Fm-3m NdTe(100) on R-3m Bi2Te2Se(0001)
functional: ML-r2SCAN+rVV10
interface dipole: -1.14 eV